Estimates for ideal, clean interfaces

cubic LaMg2(110)/cubic Laves phase ZrW2(110) junction by surrogate r2SCAN+rVV10 -> work of separation 3.18 J/m²
rhombohedral RbTmO2(10-11)/rhombohedral RbDyO2(10-11) junction by surrogate r2SCAN+rVV10 -> work of separation 1.06 J/m²